Estimates, from a fitted model

# ML-estimated bandgap [eV]; ML-estimated heat of formation [eV/atom]
Eu4Ni3Pd3O15 | 1.64 -1.93
Ag2SiHgSe4 | 1.55 -0.32
Zn0.8Ca0.2O | 3.50 -2.08
Ga2Se0.17Te2.83 | 1.13 -0.55
BiBPtO4 | 1.78 -1.57
K2Hg3(SnO4)2 | 2.70 -1.34
Zn0.95Cu0.05O | 3.13 -1.75
HoN0.99O0.01 | 1.87 -1.97
Rb2B2Te7 | 1.51 -0.34
NaMg3GaGe3Te11 | 1.00 -0.53
InHg4Sb1.8Br4.2 | 1.99 -0.51
Na4Se2Br10O | 2.35 -1.00
CAu3N | 1.57 0.45
K3NaSn2.75Ge0.25Se8 | 2.14 -0.87
Ce5As2S9Br3 | 2.16 -1.79
CsCa2As3O10 | 4.79 -2.19
KInOs2O6 | 0.30 -1.40